Estimates for ideal, clean interfaces

HfH₂(101)/Au(100) junction / ML-predicted r²SCAN+rVV10 / work of separation 2.89 J/m²
YbIn(111)/LuMg(100) junction / ML-predicted r²SCAN+rVV10 / work of separation 2.31 J/m²
R-3m Al4C3(0001) on P63mc PbI2(0001) / ML-predicted r²SCAN+rVV10 / work of separation 0.26 J/m²
Cd(101̄0)/6H SiC(0001)B junction / ML-predicted r²SCAN+rVV10 (remark: this method failed a lab check: work of separation) / work of separation 2.32 J/m²